Estimates for ideal, clean interfaces

At the estimated r2SCAN+rVV10 level, hexagonal trititanium aluminide (10-10) grown on cubic copper(I) iodide (100) (remark: this method failed a lab check: work of separation) shows an ideal work of separation of 1.71 J m⁻².

According to estimated r2SCAN+rVV10, Pm-3m LuMg(100) on P6222 NbSi2(10-11) has an ideal work of separation of 3.67 J m⁻².

According to estimated r2SCAN+rVV10, tetragonal VNi3(112) grown on orthorhombic BaCu2Se2(101) (remark: this method failed a lab check: work of separation) has an ideal work of separation of 2.24 J m⁻².

At the estimated r2SCAN+rVV10 level, orthorhombic nickel monosilicide (111) grown on tetragonal barium hydride chloride (001) (remark: this method failed a lab check: work of separation) shows an ideal work of separation of 0.66 J m⁻².